Properties predicted by machine learning for known or invented materials (not calculations)

Formula & Symmetry & Case & Theory & Remark & Result \\
\hline
cubic yttrium orthoferrite (YFeO$_3$) & Pm$\bar{3}$m & (211)-oriented surface & ML-r2SCAN+U & - & VBM depth below vacuum 5.93 eV \\
amorphous Sb14Ge11Se59S16 & - & - & ML-r2SCAN with HSE06's shift & a learned potential made the glass; this method failed a lab check & predicted Tauc bandgap E$_g$ 1.60 eV \\
monoclinic LaBTeO$_5$ & C2/m & - & ML-r2SCANh & without LO-TO splitting & highest-frequency Γ mode without LO–TO splitting 1186 cm-1 \\
monoclinic LiBaVF$_6$(101) surface & C2 & from the bulk band edges & ML-DFT-HSE06 & - & VBM depth below vacuum 6.59 eV \\
amorphous Si$_{0.68}$B$_{0.24}$Ca$_{0.08}$O$_x$N$_y$ (N/(N+O) = 0.19) & - & - & ML-r2SCAN+rVV10 & a learned potential made the glass & density 2.35 g/cm^3 \\
Ti$_2$CCl$_2$ contact to 1L-InSe & - & - & ML-r2SCAN+rVV10 with HSE06 band edges & this method failed a lab check & n-SBH 0.70 eV \\
tetragonal samarium pyrogermanate (Sm$_2$Ge$_2$O$_7$) & P4/mbm & O vacancy (V$_\text{O}$) diffusion, ion charge: -2, path: the easiest & ML-HSE06 on a learned potential's paths & - & E$_{mig}$ 0.58 eV \\
monoclinic CsPCl$_4$ & C2/m & - & ML-r2SCAN+rVV10 & - & hole effective mass 5.0 m0 \\